Formula & Theory & Interface dipole [eV] \\
\hline
Cr(111)/BaSe$_{3}$(001) interface & ML-r²SCAN+rVV10 & -1.43 \\